Rough figures, taken from calculations and perturbed at random.

Approximate DFT (r2SCAN) predicts the binding energy of the complex (N$_{\mathrm{O}}^{••••}$ + Nb$_{\mathrm{Zr}}^{•}$ -> (N$_{\mathrm{O}}$-Nb$_{\mathrm{Zr}}$)$^{•••••}$, positive = bound) for N on O's site next to Nb on Zr's site in monoclinic ZrO2 (P21/c) (remark: N_O–Nb_Zr(+5) may not be converged) to be about -0.5 eV.
We consider a silicon-on-nitrogen antisite defect adjacent to substitutional phosphorus on the silicon site in beta-Si$_3$N$_4$ (P6$_3$/m) (remark: P_Si–Si_N(+2) can rearrange into a lower defect; the host may rearrange around P_Si–Si_N(+2); P_Si–Si_N can rearrange into a lower defect), for which the approximate PBE0 binding energy of the complex (P$_{\mathrm{Si}}^{•}$ + Si$_{\mathrm{N}}^{•}$ -> (P$_{\mathrm{Si}}$-Si$_{\mathrm{N}}$)$^{••}$, positive = bound) is about 0.62 eV.
For interstitial fluorine adjacent to substitutional magnesium on the gallium site in wurtzite GaN (P6$_3$mc) (remark: Mg_Ga–F_i can rearrange into a lower defect; F_i can rearrange into a lower defect), the binding energy of the complex (Mg$_{\mathrm{Ga}}$′ + F$_{\mathrm{i}}^{•}$ -> (Mg$_{\mathrm{Ga}}$-F$_{\mathrm{i}}$)$^{×}$, positive = bound) expected from approximate DFT (r2SCAN) is 0.75 eV.
What does approximate DFT (r2SCAN) give for the binding energy of the complex (N$_{\mathrm{O}}^{•••}$ + V$_{\mathrm{O}}^{••}$ -> (N$_{\mathrm{O}}$-V$_{\mathrm{O}}$)$^{•••••}$, positive = bound) of a vacancy on the oxygen sublattice adjacent to substitutional nitrogen on the oxygen site in ferroelectric orthorhombic HfO$_2$ (remark: N_O–v_O(+5) may not be converged; a level of N_O–v_O may be missing)? -0.08 eV.
The short answer is that the approximate PBE0 binding energy of the complex (N$_{\mathrm{O}}^{••••}$ + Si$_{\mathrm{Al}}^{•}$ -> (N$_{\mathrm{O}}$-Si$_{\mathrm{Al}}$)$^{•••••}$, positive = bound) for substitutional silicon on the aluminum site adjacent to substitutional nitrogen on the oxygen site in rhombohedral perovskite LaAlO$_3$ (remark: N_O–Si_Al(+5) may not be converged) is about -0.47 eV.
Estimated binding energy of the complex (Zn$_{\mathrm{In}}$′ + V$_{\mathrm{In}}^{•}$ -> (Zn$_{\mathrm{In}}$-V$_{\mathrm{In}}$)$^{×}$, positive = bound) for Zn on In's site next to a vacancy of In in bixbyite In2O3 (Ia-3) (remark: the host may rearrange around Zn_In–v_In(0); the host may rearrange around v_In(+1)) (approximate DFT (r2SCAN)): 1.24 eV.
In the case of a vacancy on the aluminum sublattice adjacent to substitutional gallium on the aluminum site in θ-Al$_2$O$_3$ (C2/m) (remark: Ga_Al–v_Al(-3) may not be converged; v_Al(-3) may not be converged), the binding energy of the complex (Ga$_{\mathrm{Al}}^{×}$ + V$_{\mathrm{Al}}$′′′ -> (Ga$_{\mathrm{Al}}$-V$_{\mathrm{Al}}$)′′′, positive = bound) from approximate hybrid DFT (HSE06) is 0.24 eV.
The binding energy of the complex (Al$_{\mathrm{Zr}}^{×}$ + V$_{\mathrm{O}}^{••}$ -> (Al$_{\mathrm{Zr}}$-V$_{\mathrm{O}}$)$^{••}$, positive = bound) that approximate PBE0 assigns to a vacancy on the oxygen sublattice adjacent to substitutional aluminum on the zirconium site in ordered Hf$_{0.5}$Zr$_{0.5}$O$_2$ (Pc, chemically ordered alloy) is about 0.56 eV.
Applied to substitutional nitrogen on the oxygen site adjacent to substitutional fluorine on the oxygen site in ordered Hf$_{0.5}$Zr$_{0.5}$O$_2$ (Pc, chemically ordered alloy), approximate PBE0 gives the binding energy of the complex (F$_{\mathrm{O}}^{•}$ + N$_{\mathrm{O}}^{•••}$ -> (F$_{\mathrm{O}}$-N$_{\mathrm{O}}$)$^{••••}$, positive = bound) as about -1.03 eV.
Note that the approximate DFT (r2SCAN) binding energy of the complex (F$_{\mathrm{O}}^{×}$ + Ge$_{\mathrm{Y}}$′ -> (F$_{\mathrm{O}}$-Ge$_{\mathrm{Y}}$)′, positive = bound) for substitutional germanium on the yttrium site adjacent to substitutional fluorine on the oxygen site in bixbyite Y$_2$O$_3$ is 1.18 eV.
For Al on Zn's site next to a vacancy of O in InGaZnO4 (P2/m, an ordered alloy), the approximate hybrid DFT (HSE06) binding energy of the complex (E$_F$ = E$_v$ + E$_g$/2, positive = bound) is -0.86 eV.
The short answer is that the approximate hybrid DFT (HSE06) binding energy of the complex (B$_{\mathrm{Be}}^{•}$ + V$_{\mathrm{Be}}$′ -> (B$_{\mathrm{Be}}$-V$_{\mathrm{Be}}$)$^{×}$, positive = bound) for B on Be's site next to a vacancy of Be in wurtzite BeO (P63mc) is about 1.3 eV.
Checked the approximate PBE0 binding energy of the complex (Sc$_{\mathrm{Al}}^{×}$ + V$_{\mathrm{N}}^{×}$ -> (Sc$_{\mathrm{Al}}$-V$_{\mathrm{N}}$)$^{×}$, positive = bound) for a vacancy on the nitrogen sublattice adjacent to substitutional scandium on the aluminum site in wurtzite AlN and got 1.38 eV.
The predicted binding energy of the complex (E$_F$ = E$_v$ + E$_g$/2, positive = bound) for P on Si's site next to P on Si's site in α-quartz SiO2 (P3221), using approximate hybrid DFT (HSE06), is about -1.0 eV.
